Properties predicted by machine learning for possibly hypothetical materials.

When Cu4GeO4 in Pcca, No. 54 is calculated with ML-hybrid DFT (HSE06), the estimated band gap is 1.93 eV. When Li6Si2O7 in R-3 is calculated with ML-GW (G0W0 from HSE06), the estimated band gap is 9.14 eV. We ran ML-hybrid DFT (HSE06) on CaSrMnS3 in Pnma, No. 62 and found that its estimated band gap is 2.99 eV. When GeS2 in Ibam is calculated with ML-hybrid DFT (HSE06), the estimated band gap is 3.04 eV. We ran ML-hybrid DFT (HSE06) on SrY2ScS4 in P2/m, No. 10 and found that its estimated band gap is 0.00 eV. We ran ML-hybrid DFT (HSE06) on MgAlPPbO7 in P-1, No. 2 and found that its estimated band gap is 3.02 eV. We ran ML-hybrid DFT (HSE06) on CsCaInAs2 in Pccm and found that its estimated band gap is 1.30 eV. When Na2IrC in P-6m2, No. 187 is calculated with ML-hybrid DFT (HSE06), the estimated band gap is 0.00 eV. When SrYCr2BiO7 in Pnma, No. 62 is calculated with ML-hybrid DFT (HSE06), the estimated band gap is 3.52 eV. We ran ML-hybrid DFT (HSE06) on AgIr2Ge in Cmcm, No. 63 and found that its estimated band gap is 0.00 eV. We ran ML-hybrid DFT (HSE06) on W4O9 in R3m, No. 160 and found that its estimated band gap is 1.21 eV. We ran ML-hybrid DFT (HSE06) on Y5Sn(PO4)6 in R3, No. 146 and found that its estimated band gap is 2.01 eV. We ran ML-GW (G0W0 from r2SCAN) on InSiO3 in P-31m, No. 162 and found that its estimated band gap is 5.17 eV. We ran ML-hybrid DFT (HSE06) on BaS8 in P2/c and found that its estimated band gap is 2.53 eV. We ran ML-hybrid DFT (HSE06) on Ta2NbSr2O14 in P-1, No. 2 and found that its estimated band gap is 3.56 eV. When LiLaSb2Mo2O12 in Pna2_1, No. 33 is calculated with ML-GW (G0W0 from r2SCAN), the estimated band gap is 2.70 eV.